β-AlGaO3/β-Al1.5In0.5O3 on β-Al0.5Ga1.5O3(010) | an ML model of a dielectric-dependent hybrid+SOC (remark: this method failed a lab check) | valence band offset (β-AlGaO3 relative to β-Al1.5In0.5O3) 0.23 eV